Values estimated by a neural network for possibly hypothetical materials (not simulated directly)

Q: What does ML-DFT-r2SCAN give for orthorhombic Ni₄Sr₃P₄ (Immm, orthorhombic)?
A: The mean sound speed is 3.56 km/s.

Q: What does ML-DFT-r2SCAN give for rhombohedral AlPd₃Tl₃ (R3̄m, rhombohedral)?
A: The mean sound speed is 1.39 km/s.

Task: estimate the ML-DFT-r2SCAN result for hexagonal YbTe₃ (P6₃/mmc, hexagonal).
Answer: mean sound speed 1.60 km/s

Task: estimate the ML-DFT-r2SCAN result for tetragonal InCoNiTi (I4̄m2, tetragonal).
Answer: mean sound speed 3.32 km/s

Task: estimate the ML-DFT-r2SCAN result for hexagonal PtZrSb (P6̄2c, hexagonal).
Answer: mean sound speed 2.20 km/s

Q: What does ML-r²SCAN+U give for CaTi2O4 (Cmcm)?
A: The mean sound speed is 5.36 km/s.

Q: What does ML-DFT-r2SCAN give for BaSr10Sc4AlPd2 (P3m1)?
A: The mean sound speed is 1.89 km/s.

Q: What does ML-DFT-r2SCAN give for hexagonal IrRuB₃ (P6₃mc, hexagonal)?
A: The mean sound speed is 3.98 km/s.